Predictions of a model fitted to DFT for real and hypothetical materials (not first-principles results)

Within ML-r²SCAN+U, orthorhombic lutetium cobaltite [Pnma, #62] is found to have an effective mass of a hole (m*_h) of 6.6 m0.